Formula & Functional & Free energy of segregation to grain boundaries [eV] \\
\hline
Cu with Br in solid solution (900 K) & ML-r2SCAN & -1.09 \\
Ni with V in solid solution (450 K) & ML-r2SCAN & -0.20 \\
Co with P in solid solution (750 K) & ML-r2SCAN & -0.85 \\
Ni with Mg in solid solution (850 K) & ML-r2SCAN & -0.55 \\